formula  space group  theory  imaginary part of the interband dielectric function at 0.75 eV
Cu-Au-Ga compound Cu5AuGa2  I4/mmm  ML-r²SCAN  23
niobium titanium boride NbTi2B6  P6/mmm  ML-r²SCAN  27
ZrSn4Ge2AsC  P-62m  ML-r²SCAN  48
Y4GeSbSe2  P2/m  ML-r2SCAN+rVV10  0.7
iron nickel palladium oxide Fe5Ni8Pd2O2  Ibam  ML-r²SCAN  45
Mn4Zn4TeRh8S  P4/nmm  ML-r²SCAN  36
Cu-V-Sr compound Cu2V2Sr7  C2/m  ML-r²SCAN  36
Mn2V6Si  P4/mmm  ML-r²SCAN  57
CaZn5Ga7  Imm2  ML-r²SCAN  139
scandium titanium nitride ScTi3N5  P3m1  ML-r²SCAN  5
neodymium platinum silicide NdPtSi2  Immm  ML-r²SCAN  27
copper arsenide CuAs2  P-3m1  ML-r²SCAN  39